Output of a DFT surrogate for known or invented materials (not simulated directly):

We ran ML-r2SCAN meta-GGA on CoAl in contact with GaSb(110) and found that its interfacial energy σ is 1.33 J/m2. When VRh in contact with GaAs(100) is calculated with ML-r2SCAN meta-GGA, the interfacial energy σ is 0.53 J/m2. When RhPb2 on ZnO(0001) is calculated with ML-r2SCAN meta-GGA, the interfacial energy σ is 1.01 J/m2. When YZn₁₂ in contact with GaN(0001) is calculated with ML-r2SCAN meta-GGA, the interfacial energy σ is 1.28 J/m2.